Properties predicted by machine learning for real and hypothetical materials:

tetragonal Ta9Cl8F16(001) surface [I4/m] | ML-r2SCAN+rVV10 | estimated surface gap 0.48 eV
tetragonal LiMnVF6(100) surface [P42nm] | ML-r2SCAN+U | estimated surface gap 1.56 eV
monoclinic Bi2O2(SeO4) [C2/c], (001)-oriented surface | ML-DFT (r2SCAN) | estimated surface gap 2.87 eV
orthorhombic Ba5In2Sb6(120) surface [Pbam] | ML-r2SCAN+rVV10 | estimated surface gap 0.00 eV
hexagonal Ba3Sr3Sb2P4(10-10) surface [P-62m] | ML-r2SCAN+rVV10 | estimated surface gap 0.10 eV
triclinic CuCd2(SbO4)2(001) surface [P-1] | ML-DFT (r2SCAN) | estimated surface gap 0.91 eV
BaSeO4 [Cmce], (110) surface | ML-DFT (r2SCAN) | estimated surface gap 4.52 eV
Tl2Y2PaSe6 [C2/m], (001) surface | ML-r2SCAN+rVV10 | estimated surface gap 0.49 eV
inverse perovskite Ba3SiO(101) surface | ML-r2SCAN+rVV10 | estimated surface gap 0.23 eV
InGeSbO6 [P42nm], (110) surface | ML-DFT (r2SCAN) | estimated surface gap 0.94 eV
rhombohedral ThTaAlHN3(0001) surface [R3m] | ML-r2SCAN+rVV10 | estimated surface gap 0.28 eV
monoclinic Al4SeS5(001) surface [C2/m] | ML-r2SCAN+rVV10 | estimated surface gap 1.35 eV
AgCrSi2S6 [C2], (001) surface | ML-r2SCAN+rVV10 | estimated surface gap 1.24 eV
RbLiCa3TiO6 [C2/c], (40-1) surface | ML-DFT (r2SCAN) | estimated surface gap 3.29 eV
orthorhombic Mn2ScSbO6(012) surface [Pnnm] | ML-r2SCAN+U | estimated surface gap 1.59 eV
GaSi6P [R3m], (10-10) surface | ML-DFT (r2SCAN) | estimated surface gap 0.17 eV
MgHf2O5 [P-1], (001) surface | ML-DFT (r2SCAN) | estimated surface gap 4.63 eV
Zn2SiO4 phase IV(010) surface | ML-DFT (r2SCAN) | estimated surface gap 2.79 eV
tetragonal Y2SO6(001) surface [I41/acd] | ML-DFT (r2SCAN) | estimated surface gap 4.75 eV
orthorhombic CsLuCdTe3(010) surface [Cmcm] | ML-r2SCAN+rVV10 | estimated surface gap 1.82 eV
Na4Co3Cu3Se8 [C2], (001) surface | ML-DFT (r2SCAN) | estimated surface gap 0.46 eV
monoclinic Tl3DyAs2S8(10-1) surface [C2/c] | ML-r2SCAN+rVV10 (remark: 4f levels left out) | estimated surface gap 2.00 eV
orthorhombic InFeO3(100) surface [Pnma] | ML-r2SCAN+U | estimated surface gap 1.77 eV
trigonal Ba3CdTa2O9(0001) surface [P-3m1] | ML-DFT (r2SCAN) | estimated surface gap 2.28 eV